Learned estimates of DFT results for materials that may not exist (not first-principles results).

When Bi6Ni9Rb2O30 [C2/m] is calculated with ML-HSE06, the predicted band-gap energy is 1.59 eV.

We ran ML-G0W0 with spin-orbit coupling on SnBe2SiP4 [I-4] and found that its predicted band-gap energy is 1.76 eV.

When HgAg2SiS4 [Pm-3] is calculated with ML-HSE06, the predicted band-gap energy is 1.59 eV.

We ran ML-HSE06 on Al72PO72N23 [P3m1] and found that its predicted band-gap energy is 4.29 eV.